ML estimates for materials that may not exist (not simulated directly)

tetragonal SnO2(100) on an orthorhombic CaB2O4(001) substrate | ML-r²SCAN+rVV10 with HSE06 band edges | valence offset (film less substrate): -0.59 eV